Estimated by a model fitted to DFT

ML-r²SCAN+rVV10 gives Pnma PtGe(001) on Fm-3m Al(100) a W$_{sep}$ of 2.15 J/m^2. ML-r²SCAN+rVV10 predicts that ZrTe(10$\bar{1}$1) [P$\bar{6}$m2] deposited on W$_{5}$Si$_{3}$(100) [I4/mcm] has a W$_{sep}$ of 2.5 J/m^2. ML-r²SCAN+rVV10 predicts that PtTe$_{2}$(0001) [P$\bar{3}$m1] deposited on ZnGa$_{2}$O$_{4}$(111) [Fd$\bar{3}$m] (remark: this method failed a lab check: work of separation) has a W$_{sep}$ of 0.83 J/m^2. ML-r²SCAN+rVV10 gives ScAs(100) [Fm$\bar{3}$m] deposited on AlP(100) [F$\bar{4}$3m] (remark: this method failed a lab check: work of separation) a W$_{sep}$ of 1.52 J/m^2. ML-r²SCAN+rVV10 gives R-3m Y2C(0001) on Pm-3m LaPb3(111) a W$_{sep}$ of 2.08 J/m^2. ML-r²SCAN+rVV10 predicts that TiAl$_{3}$(112) [I4/mmm] deposited on HgF$_{2}$(110) [Fm$\bar{3}$m] (remark: this method failed a lab check: work of separation) has a W$_{sep}$ of 3.86 J/m^2. ML-r²SCAN+rVV10 predicts that Pd$_{7}$Se$_{2}$(001) [P2$_{1}$/c] deposited on Cd(10$\bar{1}$0) [P6$_{3}$/mmc] has a W$_{sep}$ of 2.22 J/m^2. ML-r²SCAN+rVV10 predicts that LaRu$_{2}$(100) [Fd$\bar{3}$m] deposited on AgGaSe$_{2}$(101) [I$\bar{4}$2d] (remark: this method failed a lab check: work of separation) has a W$_{sep}$ of 2.31 J/m^2. ML-r²SCAN+rVV10 gives CoGa(110) [Pm$\bar{3}$m] deposited on Na$_{3}$OCl(110) [Pm$\bar{3}$m] (remark: this method failed a lab check: work of separation) a W$_{sep}$ of 0.54 J/m^2. ML-r²SCAN+rVV10 gives Im-3m W(110) on I4/mcm Zr2Ni(101) a W$_{sep}$ of 4.32 J/m^2. ML-r²SCAN+rVV10 predicts that I4mm BaSrTi2O6(110) [perovskite (100)] on Fd-3m CoAl2O4(100) has a W$_{sep}$ of 2.31 J/m^2. ML-r²SCAN+rVV10 predicts that MoP(0001) [P$\bar{6}$m2] deposited on Zr$_{5}$Al$_{3}$C(10$\bar{1}$0) [P6$_{3}$/mcm] has a W$_{sep}$ of 4.36 J/m^2. ML-r²SCAN+rVV10 predicts that BaPd(111) [Cmcm] deposited on CaHBr(001) [P4/nmm] (remark: this method failed a lab check: work of separation) has a W$_{sep}$ of 0.3 J/m^2. ML-r²SCAN+rVV10 predicts that BN(110) [F$\bar{4}$3m] deposited on AgGaTe$_{2}$(110) [I$\bar{4}$2d] has a W$_{sep}$ of 0.29 J/m^2. ML-r²SCAN+rVV10 gives Zr$_{2}$InN(0001) [P6$_{3}$/mmc] deposited on Ti$_{3}$AlC(110) [Pm$\bar{3}$m] a W$_{sep}$ of 4.41 J/m^2. ML-r²SCAN+rVV10 predicts that a La(001) coating on NbC(110) (rock salt type) (remark: this method has passed no lab check, and failed one on pairs that react) has a W$_{sep}$ of 3.51 J/m^2. ML-r²SCAN+rVV10 gives Y$_{2}$BiO$_{2}$(001) [I4/mmm] deposited on MoB$_{2}$(10$\bar{1}$4) [R$\bar{3}$m] a W$_{sep}$ of 2.52 J/m^2. ML-r²SCAN+rVV10 gives MgCu$_{2}$(100) [Fd$\bar{3}$m] deposited on C(100) [Fd$\bar{3}$m] (remark: this method failed a lab check: work of separation) a W$_{sep}$ of 3.03 J/m^2. ML-r²SCAN+rVV10 gives ZrSi(001) [Cmcm] deposited on SrCaSn(100) [Pnma] (remark: this method failed a lab check: work of separation) a W$_{sep}$ of 1.09 J/m^2. ML-r²SCAN+rVV10 predicts that a Pb(001) coating on Sb$_{2}$O$_{3}$(100) (valentinite type) (remark: this method failed a lab check: a work of adhesion's change between two substrates) has a W$_{sep}$ of 0.22 J/m^2. ML-r²SCAN+rVV10 predicts that Fm-3m YH2(111) on R-3m RbSmS2(0001) (remark: this method failed a lab check: work of separation) has a W$_{sep}$ of 0.14 J/m^2. ML-r²SCAN+rVV10 predicts that I4/mmm In(001) on Pm-3m Ni3Si(110) has a W$_{sep}$ of 3.18 J/m^2. ML-r²SCAN+rVV10 predicts that I4/mcm Co2B(101) on I41md TaAs(103) has a W$_{sep}$ of 2.77 J/m^2. ML-r²SCAN+rVV10 predicts that P-6m2 NbN(10-10) on R-3m Sb(01-15) has a W$_{sep}$ of 0.42 J/m^2.